{"compound": "In3AlSbP3", "space_group": "P21, #4", "method": "ML-r2SCAN", "remark": "without LO-TO splitting", "ω_max(Γ) [1/cm]": 391}
{"compound": "Sc4Se4Br3ClO12", "space_group": "F-43m, #216", "method": "ML-r2SCAN", "remark": "without LO-TO splitting", "ω_max(Γ) [1/cm]": 830}
{"compound": "Zn2HfO4", "space_group": "C2/m", "method": "ML-r2SCAN", "remark": "without LO-TO splitting", "ω_max(Γ) [1/cm]": 710}
{"compound": "Sn2ZrCd3O9", "space_group": "P-31c, #163", "method": "ML-r2SCAN", "remark": "without LO-TO splitting", "ω_max(Γ) [1/cm]": 710}
{"compound": "Y4Hg3C6S9N8", "space_group": "C2/m", "method": "ML-r2SCAN", "remark": "without LO-TO splitting", "ω_max(Γ) [1/cm]": 2286}
{"compound": "ScNiNaF6", "space_group": "P3, #143", "method": "ML-r2SCAN+U", "remark": "without LO-TO splitting", "ω_max(Γ) [1/cm]": 529}
{"compound": "Ca2GaSbSe5", "space_group": "Cmc21", "method": "ML-r2SCAN+rVV10", "remark": "without LO-TO splitting", "ω_max(Γ) [1/cm]": 295}
{"compound": "SrI2·2H2O", "space_group": "C2/m, #12", "method": "ML-r2SCAN+rVV10", "remark": "without LO-TO splitting", "ω_max(Γ) [1/cm]": 3609}
{"compound": "copper(II) selenide", "space_group": "P63/mmc, #194", "method": "ML-PBEsol+U", "remark": "without LO-TO splitting", "ω_max(Γ) [1/cm]": 261}
{"compound": "W2LaPrN6", "space_group": "R3, #146", "method": "ML-r2SCANh", "remark": "without LO-TO splitting", "ω_max(Γ) [1/cm]": 966}
{"compound": "strontium aluminum tantalate", "space_group": "Fm-3m, #225", "method": "ML-r2SCAN", "remark": "without LO-TO splitting", "ω_max(Γ) [1/cm]": 873}
{"compound": "Cs3K3HgF8", "space_group": "R-3m", "method": "ML-r2SCAN", "remark": "without LO-TO splitting", "ω_max(Γ) [1/cm]": 334}